Estimated by a model fitted to DFT

crystal, symmetry, case, method, result
4H-SiC, -, Ba on C's site next to N on Si's site, ML-HSE06, neutral complex dissociation energy 3.55 eV
HfO2, Pca21, "complex of interstitial H and an extra, interstitial Hf atom", ML-estimated HSE06, equilibrium binding energy at the host's own trapped hole's level -0.47 eV